Neural-network predictions.

ML-r2SCAN meta-GGA run on CaGdTi4Nb8N2O14 in Pmn21 finished: spin polarization ratio at the Fermi energy (absolute value) = 19.1 %
ML-r2SCAN meta-GGA run on In6MoO12 in R-3 finished: vib. free energy (50 K) = 60.9 meV atom⁻¹
ML-r2SCAN meta-GGA run on Hf3OB8 in P6/mmm finished: volume-normalised absorption cross-section of a small spherical particle in water over 700–1350 nm = 6.16 μm²/μm³
ML-r2SCAN meta-GGA run on Y4Zr6Zn10Si2Sn3 in P-6m2 finished: real dielectric function ε1(633 nm) = 3.7
ML-r2SCAN meta-GGA run on MgHf2Pt9 in Cmce finished: L* value = 80.6
ML-r2SCAN meta-GGA run on CeY2Ni12P9 in R3 finished: 13 component of the elastic stiffness tensor in Voigt notation = 115 GPa
ML-r2SCAN meta-GGA run on MnCoPtGa in F-43m finished: B/G = 2.52
ML-r2SCAN meta-GGA run on Ca3La2MgTa2O12 in P1 finished: m*_DOS,h = 7.5 m_e
ML-r2SCAN meta-GGA run on Sr2Al3AuSn4 in P-4m2 finished: volume-normalised absorption cross-section of a small spherical particle in water over 400–700 nm = 11.6 μm²/μm³
ML-r2SCAN+rVV10 run on Na2In2SeS3 in C2 finished: energy separation to the next conduction band = 1.54 eV
ML-r2SCAN+rVV10 run on cubic Au(110)/orthorhombic CaNb2O6(100) junction finished: shortest nearest-neighbor distance across the interface = 2.46 Å
ML-r2SCAN meta-GGA run on Rb3LiFe2F9 in P3m1 finished: reflectivity for light of wavelength 450 nm = 11.3 %
ML-r2SCAN meta-GGA run on Y2WCoSi2C in Cm finished: L* value = 74.3
ML-r2SCAN meta-GGA run on InMoO4F in C2/m finished: r2SCAN band gap without spin-orbit coupling = 4.43 eV
ML-r2SCAN+rVV10 run on AgHgIn2O4 in I-42m finished: ε2^inter(1.25 eV) = 1.41
ML-r2SCAN meta-GGA run on BiFe2LuO6 in Pnma finished: θD = 440 K